| compound | space group | theory | remark | estimated band gap [eV] |
|---|---|---|---|---|
| Sr3Mg3Te2O12 | Ia-3d, no. 230 | ML-hybrid DFT (HSE06) | - | 4.8 |
| NdSiBO5 | P31 | ML-hybrid DFT (HSE06) | 4f levels left out | 7.2 |
| C12H14MnN4O14 | P-1, no. 2 | ML-hybrid DFT (HSE06) | - | 2.5 |
| LiScNiSn | F-43m, no. 216 | ML-hybrid DFT (HSE06) | - | 0.6 |